Estimated by a model fitted to DFT

* ZnSe (F-43m), Mo migration by the interstitial mechanism, zinc-blende, charge +1: ML-r²SCAN migration barrier 0.82 eV
* zinc-blende indium phosphide (F-43m), tungsten hopping between interstitial positions, charge state +4: estimated r²SCAN migration barrier 1.98 eV
* romarchite (tin monoxide), complex formed by potassium substituting for tin and a vanadium interstitial: ML-estimated HSE06 binding energy (positive if they attract) (K_Sn(-1) + vanadium_i(+3) → K_Sn–vanadium_i(+2)) 0.95 eV
* wurtzite gallium nitride (P63mc), Ga_i-Li_i: ML-estimated HSE06 (remark: shallow levels aren't counted) transition level above valence band (+4/+2) 1.54 eV
* wurtzite zinc oxide (P63mc), nickel hopping between interstitial positions, charge state 0: ML-estimated r²SCAN migration barrier 0.72 eV
* 2H-tungsten disulfide, Be_W-N_S: ML-HSE06 (remark: shallow levels aren't counted) transition level below conduction band (-2/-3) 0.3 eV
* β-silicon carbide, Mg_C-N_C: ML-estimated HSE06 binding energy (positive if they attract) (Mg_C(+2) + N_C(+1) → Mg_C–N_C(+3)) -0.33 eV
* silicon-I, F_Si-S_Si: ML-estimated HSE06 binding energy (positive if they attract) (Fermi level at mid-gap) 2.78 eV
* monoclinic ordered Hf0.5Zr0.5O2 (Pc), Si_Zr-H_i, ordered alloy structure: ML-predicted HSE06 binding energy (positive if they attract) (Si_Zr(0) + H_i(+1) → Si_Zr–H_i(+1)) 0.76 eV
* α-quartz silica (P3221), Ge_Si-Nb_Si: ML-HSE06 binding energy (positive if they attract) (between neutral defects) 0.11 eV
* monoclinic HfO2 (P21/c), Ag on Hf's site next to Ca on Hf's site: surrogate HSE06 (remark: shallow levels aren't counted) transition level above valence band (-3/-4) 2.42 eV
* monoclinic gallium oxide, Al_Ga-Mn_Ga: ML-HSE06 binding energy (positive if they attract) (Al_Ga(0) + Mn_Ga(0) → Al_Ga–Mn_Ga(0)) 0.02 eV
* h-BN (P63/mmc), O on N's site next to Zn on B's site: ML-estimated HSE06 (remark: shallow levels aren't counted) transition level above valence band (+1/0) 0.38 eV
* zinc-blende Si0.5Ge0.5, C_Si-N_Si, ordered alloy structure: ML-estimated HSE06 binding energy (positive if they attract) (Fermi level at mid-gap) 0.17 eV
* InGaZnO4 (P2/m), Ag on Ga's site next to Na on Zn's site, an ordered alloy: ML-predicted HSE06 binding energy (positive if they attract) (Ag_Ga(+1) + Na_Zn(-1) → Ag_Ga–Na_Zn(0)) 0.59 eV
* rutile SnO2 (P42/mnm), Nb on Sn's site next to interstitial Cl: ML-estimated HSE06 binding energy (positive if they attract) (Nb_Sn(+1) + Cl_i(+1) → Nb_Sn–Cl_i(+2)) -0.05 eV
* diamond-cubic germanium (Fd-3m), diffusion of the Cu_Ge-V_Ge complex, charge state +1: ML-predicted r²SCAN migration barrier 0.83 eV
* bixbyite indium oxide (Ia-3), chromium hopping between interstitial positions, charge state +2: ML-r²SCAN migration barrier 1.02 eV
* zinc-blende gallium arsenide, Cr_i-K_i: ML-estimated HSE06 (remark: shallow levels aren't counted) transition level above valence band (+2/+1) 0.63 eV
* 2H-MoS2 (P63/mmc), F on S's site next to Ga on S's site: ML-predicted HSE06 binding energy (positive if they attract) (F_S(+1) + Ga_S(0) → F_S–Ga_S(+1)) 0.42 eV
* beta-silicon nitride, Mg_Si-Te_N: estimated HSE06 binding energy (positive if they attract) (Fermi level at the conduction band's bottom) -0.24 eV
* diamond (carbon), Fe_C-Cl_i: ML-predicted HSE06 (remark: shallow levels aren't counted) transition level above valence band (-1/-2) 5.16 eV
* rutile germanium dioxide (P42/mnm), P_Ge-Ti_Ge: estimated HSE06 binding energy (positive if they attract) (P_Ge(-1) + Ti_Ge(0) → P_Ge–Ti_Ge(-1)) 0.38 eV
* zinc-blende gallium phosphide (F-43m), S_P-V_Ga: ML-HSE06 binding energy (positive if they attract) (S_P(+1) + v_Ga(0) → S_P–v_Ga(+1)) 0.59 eV
* wurtzite AlN (P63mc), As on N's site next to a vacancy of Al: ML-estimated HSE06 binding energy (positive if they attract) (between neutral defects) 4.35 eV
* cuprite cuprous oxide (Pn-3m), germanium hopping between interstitial positions, charge state +2: estimated r²SCAN migration barrier 0.69 eV
* Si2N2O (Cmc21), F on N's site next to In on Si's site: ML-HSE06 binding energy (positive if they attract) (between neutral defects) 3.59 eV
* monoclinic zirconia, La_Zr-Re_Zr: ML-HSE06 (remark: shallow levels aren't counted) transition level above valence band (0/-1) 3.88 eV
* TiN (Fm-3m), Mo migration by the vacancy mechanism, rock-salt, on N's site, paired with a vacancy of N: ML-r²SCAN migration barrier 4.15 eV
* Al2O3 (C2/m), Sb migration by the interstitial mechanism, θ-phase, charge +3: ML-estimated r²SCAN migration barrier 1.42 eV
* zircon-type hafnium silicate, Ga_Hf-Cu_i: ML-predicted HSE06 (remark: shallow levels aren't counted) transition level above valence band (+1/0) 2.91 eV
* A-lanthanum oxide, Cr_i-Li_i: estimated HSE06 binding energy (positive if they attract) (Cr_i(+1) + Li_i(+1) → Cr_i–Li_i(+2)) 0.03 eV